crystal & space group & theory & r2SCAN plasma frequency [eV] \\
\hline
YRh2Au4 intermetallic & I4/mmm & an ML model of the bands' velocities (r2SCAN, with PBEsol's spin-orbit correction) & 3.67 \\